formula & symmetry & method & remark & result \\
\hline
lithium fluorosilicate & P321 & ML-r²SCAN & - & low-frequency dielectric constant 5.95 \\
ScZr2AuN & P4/mmm & ML-r²SCAN & - & plasma frequency ω_p 3.44 eV \\
a-(ZrO2)0.872(TiO2)0.103(Ga2O3)0.026 & - & ML-r²SCAN & a learned potential made the glass & low-frequency dielectric constant 23.7 \\
Al2O7Si2 & Pc & ML-r²SCAN & - & ε_∞ 2.56 \\